Machine-learning estimates, not calculations

Crystal; Space group; Case; Method; Remark; Result
theta-Al2O3; C2/m; F on O's site next to interstitial Cr; ML-estimated HSE06 hybrid DFT; shallow levels aren't counted; (0/1-) level relative to the valence band maximum 5.78 eV
monoclinic HfO2; P21/c; La on Hf's site next to a vacancy of Hf; ML-estimated HSE06 hybrid DFT; -; pairing energy for (La_Hf–V_Hf) (q = -3) formed from La_Hf (q = -1) + V_Hf (q = -2) (positive = bound) 0.77 eV